Within ML-r²SCAN+rVV10 with HSE06 band edges, Pb(111) on CeO2(111) is found to have an electron injection barrier of 0.8 eV. Cu(111) on LiGaO2(100) was studied in ML-r²SCAN+rVV10 with HSE06 band edges, where its electron injection barrier equals 1.9 eV. CuAu(101) on ZrO2(110) (polar orthorhombic hafnia structure) was studied in ML-r²SCAN+rVV10 with HSE06 band edges, where its electron injection barrier equals 2.5 eV. Ag(111) on MgAl2O4(001) was studied in ML-r²SCAN+rVV10 with HSE06 band edges, where its electron injection barrier equals 3.3 eV. Within ML-r²SCAN+rVV10 with HSE06 band edges, Ca(111) on Zr-terminated CaZrO3(010) is found to have an electron injection barrier of 0.8 eV. Within ML-r²SCAN+rVV10 with HSE06 band edges, TiN(001) on SnO2(101) is found to have an electron injection barrier of -0.4 eV. Ni(001) on diamond-structured C(111) was studied in ML-r²SCAN+rVV10 with HSE06 band edges, where its electron injection barrier equals 4.0 eV. Pd(111) on BaO-terminated BaTiO3(001) was studied in ML-r²SCAN+rVV10 with HSE06 band edges, where its electron injection barrier equals 2.4 eV.